Estimates, from a fitted model

fwiw the ML-estimated bulk modulus of Ni2Mo3C0.82N0.18 is 378 gigapascals
fwiw the ML-estimated bulk modulus of SrSiSbClO4 is 44.5 gigapascals
fwiw the ML-estimated bulk modulus of MnTl3In3RuS10 is 30.9 gigapascals
fwiw the ML-estimated bulk modulus of SnW6O8 is 163 gigapascals
fwiw the ML-estimated bulk modulus of Tb3Cd is 47.6 gigapascals
fwiw the ML-estimated bulk modulus of Cr3Sn0.05Ge0.95 is 140 gigapascals
fwiw the ML-estimated bulk modulus of Sc2Ti2O7 is 214 gigapascals
fwiw the ML-estimated bulk modulus of Sn(Mo3Se4)2 is 52 gigapascals
fwiw the ML-estimated bulk modulus of NaAl0.8Fe0.2Si2O6 is 130 gigapascals
fwiw the ML-estimated bulk modulus of NdTiBrO2 (Pnma, no. 62) is 85 gigapascals